# Predictions of a model fitted to DFT for possibly hypothetical materials

compound & space group & system & method & E$_{f}$ [eV] \\
\hline
La2O3 & Fddd & neutral O vacancy, O-rich & ML-DFT (r2SCAN) & 6.55 \\
Ac$_{4}$P$_{6}$N$_{12}$S & I-43m, cubic & neutral Ac vacancy (V$_\text{Ac}$), Ac-rich chemical potentials & ML-DFT (r2SCAN) & 9.87 \\
Sr$_{2}$AgFeO$_{3}$S & P4/nmm, tetragonal & neutral Sr vacancy (V$_\text{Sr}$), Sr-rich chemical potentials & ML-DFT (r2SCAN) & 6.21 \\
BaMgAl$_{2}$Si & Immm, orthorhombic & neutral Si vacancy (V$_\text{Si}$), Si-rich chemical potentials & ML-DFT (r2SCAN) & 1.67 \\
PbSrTa2O7 & Immm & neutral O vacancy, O-rich & ML-DFT (r2SCAN) & 5.42 \\
NiSn$_{2}$O$_{5}$ & P2$_{1}$/m, monoclinic & neutral O vacancy (V$_\text{O}$), O-rich chemical potentials & ML-r²SCAN+rVV10 & 3.79 \\
Ce$_{2}$Ti$_{2}$Sn$_{3}$ & C2/m, monoclinic & neutral Sn vacancy (V$_\text{Sn}$), Sn-rich chemical potentials & ML-DFT (r2SCAN) & 2.76 \\
AuFe3N & Pm-3m & neutral nitrogen monovacancy, N-rich & ML-DFT (r2SCAN) & 1.26 \\
Ba$_{6}$GaN$_{5}$ & P6$_{3}$/mcm, hexagonal & neutral N vacancy (V$_\text{N}$), N-rich chemical potentials & ML-DFT (r2SCAN) & 0.58 \\
Sc2Cr4Si5 & Ibam & neutral Cr vacancy, Cr-rich & ML-DFT (r2SCAN) & 1.51 \\
AlSbO$_{4}$ (aluminium antimonate) & C2/c, monoclinic & neutral O vacancy (V$_\text{O}$), O-rich chemical potentials & ML-DFT (r2SCAN) & 3.33 \\
CaMnCu2Ir2Pt2 & P4/mmm & neutral Mn vacancy, Mn-rich & ML-DFT (r2SCAN) & 2.31 \\
Ba$_{2}$Zn$_{3}$Ge & P-6m2, hexagonal & neutral Zn vacancy (V$_\text{Zn}$), Zn-rich chemical potentials & ML-r²SCAN+rVV10 & 0.69 \\
SeBiO$_{3}$ & R-3, rhombohedral & neutral Bi vacancy (V$_\text{Bi}$), Bi-rich chemical potentials & ML-DFT (r2SCAN) & 3.26 \\
Re$_{3}$S$_{4}$Br & P-3, trigonal & neutral Br vacancy (V$_\text{Br}$), Br-rich chemical potentials & ML-r²SCAN+rVV10 & 2.53 \\
Ba2YNpO6 & C2/m & neutral O vacancy, O-rich & ML-DFT (r2SCAN) & 5.42 \\